Machine-learning estimates, not calculations

Within surrogate r2SCAN+rVV10, a film of orthorhombic Sr₂Ta₂O₇ (010) on cubic K₂SnCl₆ (110) is found to have a W_sep of 0.21 J/m^2.